compound & symmetry & system & functional & remark & result \\
\hline
bismuth-II & - & dilute solid solution of germanium & ML-r2SCAN+rVV10 & - & ΔH$_{sol}$ (elemental solute reference) 0.54 eV \\
Rb$_{2}$HgThSe$_{4}$ & P2/m, No. 10 & - & ML-r2SCAN+rVV10 & - & hole effective mass m$_{h}$* 1.07 m₀ \\
BaSc$_{6}$ZnCo$_{2}$Ni$_{3}$ & Pmmn, No. 59 & - & ML-DFT-r2SCAN & - & bulk modulus 50.9 GPa \\
ScVFe$_{2}$ & P4/mmm, No. 123 & - & ML-DFT-r2SCAN & - & free-carrier plasma frequency 4.44 eV \\
Li$_{13}$MgScTi$_{6}$N$_{14}$ & P3, No. 143 & - & ML-DFT-r2SCAN & - & predicted VBM–CBM gap 2.17 eV \\
RbDyS$_{2}$(0001) [R-3m] covered by CoSi$_{2}$(111) [Fm-3m] & - & - & ML-r2SCAN+rVV10 & this method failed a lab check & work of separation (WoS) 0.36 J m-2 \\
Sn$_{15}$Os$_{3}$O$_{14}$ & Cm, No. 8 & - & ML-DFT-r2SCAN & - & hole effective mass m$_{h}$* 3.6 m₀ \\
LiHgCl$_{2}$ & P-1, No. 2 & - & ML-r2SCAN+rVV10 & - & predicted VBM–CBM gap 2.79 eV \\
Zn$_{0.6875}$Cd$_{0.3125}$Se/Zn$_{0.5625}$Cd$_{0.1875}$Mg$_{0.25}$S$_{0.4375}$Se$_{0.125}$Te$_{0.4375}$ interface, (110) orientation, at the in-plane lattice constant of GaAs & - & - & ML-HSE06 + SOC & this method failed a lab check & hole barrier from Zn$_{0.6875}$Cd$_{0.3125}$Se into Zn$_{0.5625}$Cd$_{0.1875}$Mg$_{0.25}$S$_{0.4375}$Se$_{0.125}$Te$_{0.4375}$ -0.32 eV \\
Sr5ZrN4F2 & Amm2 & - & ML-DFT-r2SCAN & without LO-TO splitting & highest Γ-point phonon frequency 642 cm^-1 \\
Co13Ni2 & Cmmm & - & ML-DFT-r2SCAN & - & bulk modulus 213 GPa \\
amorphous Ta60Te28Mo12 oxide & - & - & ML-r2SCAN+rVV10 & a learned potential made the glass & formation energy relative to the pure elements -2.46 eV atom⁻¹ \\
largely disordered La$_{3}$Pt on a-HfO$_{2}$ & - & - & ML-DFT-r2SCAN & a learned potential made the glass & rigid work of separation 3.60 J m-2 \\
Ba$_{8}$Zr$_{3}$TiO$_{16}$ & Cmce, No. 64 & oxygen vacancy diffusion, ion charge: -2, path: the easiest & ML-HSE06 on a learned potential's paths & - & migration barrier 0.65 eV \\
Au$_{2}$SbSe$_{3}$ & Pnma, No. 62 & (010) slab & ML-DFT-r2SCAN & - & r²SCAN adsorption energy of NH$_{3}$ -0.70 eV \\
Ca$_{6}$RhAs$_{2}$Br$_{3}$ & C2/m, No. 12 & - & ML-r2SCAN+rVV10 & - & CBM effective mass 1.63 m₀ \\
VNi$_{3}$ on H-terminated diamond(001) & - & - & ML-r2SCAN with HSE06 band edges & this method failed a lab check & electron injection barrier 4.76 eV \\
Ce$_{3}$TiSb$_{5}$ & C2/m, No. 12 & - & ML-r2SCAN+rVV10 & - & free-carrier plasma frequency 2.05 eV \\
amorphous La36Ta35Si29 oxynitride with 40% N & - & - & ML-DFT-r2SCAN & a learned potential made the glass & predicted band gap (tail states included) 2.82 eV \\
FeNiAl$_{12}$ & Amm2, No. 38 & (131) slab & ML-DFT-r2SCAN & - & E$_{vac}$ − E$_{F}$ 4.26 eV \\
Ga2SbAs & P-4m2 & Ge on Sb's site & ML-DFT-HSE06 & further charges may be stable & acceptor ionization energy (0/-) 0.00 eV \\
TaGe2 on O-terminated diamond(001) & - & - & ML-r2SCAN with HSE06 band edges & this method failed a lab check & electron injection barrier 3.30 eV \\
ordered CoAs$_{0.75}$P$_{0.25}$ & Pm, No. 6 & (10-2) slab & ML-r2SCAN+rVV10 & - & E$_{vac}$ − E$_{F}$ 5.08 eV \\
Ti2CuRh & Fm-3m & (110) surface & ML-DFT-PBEsol & - & E$_{vac}$ − E$_{F}$ 4.23 eV \\